Surrogate-model predictions

## HfZrO4 [Pc], C on Hf's site next to Li on Hf's site, an ordered alloy
ML-HSE06 results
remark: shallow levels aren't counted
transition level above valence band (-3/-5): 4.83 eV

## α-Al2O3 [R-3c], Fe on Al's site next to interstitial Fe
ML-estimated HSE06 results
remark: shallow levels aren't counted
0/-1 level relative to the VBM: 5.49 eV

## wurtzite ZnO [P63mc], K occupying one Zn site directly beside Li on the Zn sublattice
surrogate HSE06 results
remark: shallow levels aren't counted
location of ε(-1/-2) above the valence band edge: 1.12 eV

## rutile GeO2 [P42/mnm], complex of a single C atom replacing O and F on the O sublattice at nearest-neighbour separation
ML-predicted HSE06 results
remark: shallow levels aren't counted
+1/0 level relative to the VBM: 1.83 eV

## 4H-SiC, Li on Si's site next to Mg on Si's site
ML-HSE06 results
remark: shallow levels aren't counted
-4/-5 level, VBM-referenced: 2.96 eV

## C [Fd-3m], As on C's site next to interstitial Na
estimated HSE06 results
remark: shallow levels aren't counted
ε(+2/+1) above the valence band maximum: 3.44 eV

## monoclinic HfO2, Mn_Hf substitution next to interstitial Li
estimated HSE06 results
remark: shallow levels aren't counted
position of the -1/-2 level above the VBM: 4.56 eV

## sphalerite ZnSe, nearest-neighbor pair of interstitial N and Nb at a Zn site
ML-HSE06 results
remark: shallow levels aren't counted
location of ε(+1/0) above the valence band edge: 0.46 eV

## bixbyite Y2O3, extra, interstitial Ni atom beside Mg in place of one Y atom
surrogate HSE06 results
remark: shallow levels aren't counted
thermodynamic 0/-1 level above the valence band: 3.55 eV

## α-Ge, Al on the Ge site next to a Fe atom at an interstitial site
estimated HSE06 results
remark: shallow levels aren't counted
energy of the +1/0 transition above the valence band top: 0.04 eV

## h-BN, C on N's site next to Na on B's site
ML-HSE06 results
remark: shallow levels aren't counted
transition level above valence band (+2/+1): 0.99 eV

## diamond cubic Si, nearest-neighbor pair of a Mn interstitial and a F_i interstitial
ML-estimated HSE06 results
remark: shallow levels aren't counted
transition level above valence band (+2/+1): 0.09 eV

## monoclinic ZrO2, nearest-neighbor pair of Fe in place of one Zr atom and Ba substituting for Zr
estimated HSE06 results
remark: shallow levels aren't counted
thermodynamic charge transition level (-1/-2) from the valence band: 2.04 eV

## HfSiO4 [I41/amd], interstitial Cu with Y occupying one Hf site as its nearest neighbour
surrogate HSE06 results
remark: shallow levels aren't counted
transition level above valence band (0/-2): 6.1 eV

## beta-Ga2O3 [C2/m], nearest-neighbor pair of interstitial Fe and B replacing a Ga atom
ML-predicted HSE06 results
remark: shallow levels aren't counted
transition level for +2/+1 relative to the VBM: 2.25 eV

## anatase TiO2, complex of an extra, interstitial Co atom and an extra, interstitial H atom
ML-HSE06 results
remark: shallow levels aren't counted
(+4/+3) level measured from the valence band maximum: 1.42 eV

## β-Si3N4 [P63/m], Sr on Si's site next to Ti on Si's site
estimated HSE06 results
remark: shallow levels aren't counted
thermodynamic charge transition level (+1/0) from the valence band: 0.5 eV

## crystalline InGaZnO4, with Ga and Zn ordered in rows, nearest-neighbour configuration of an interstitial Cr atom and one Y atom in place of a host Zn atom
ML-HSE06 results
remark: shallow levels aren't counted
+4/+3 thermodynamic level (from VBM): 0.77 eV

## wurtzite GaN, Cl_N-Ti_Ga pair
ML-predicted HSE06 results
remark: shallow levels aren't counted
thermodynamic charge transition level (+2/0) from the valence band: 2.99 eV

## bixbyite In2O3, complex of a V_In vacancy and interstitial O
surrogate HSE06 results
remark: shallow levels aren't counted
ε(0/-1) above the valence band maximum: 2.04 eV

## rock-salt MgO, Y_Mg-F_i complex
ML-HSE06 results
remark: shallow levels aren't counted
transition level above valence band (+2/+1): 0.15 eV

## cubic GaAs, Na_i defect and the Sn_Ga substitutional defect on neighbouring sites
surrogate HSE06 results
remark: shallow levels aren't counted
+2/0 level, VBM-referenced: 1.21 eV

## w-AlN, substitutional P on the Al sublattice next to interstitial Be
estimated HSE06 results
remark: shallow levels aren't counted
(+4/+2) level measured from the valence band maximum: 2.27 eV

## cubic InP [F-43m], nearest-neighbour configuration of Ga at a site normally held by P and Ca occupying one In site
estimated HSE06 results
remark: shallow levels aren't counted
ε(+3/+1) referenced to the valence band edge: 0.36 eV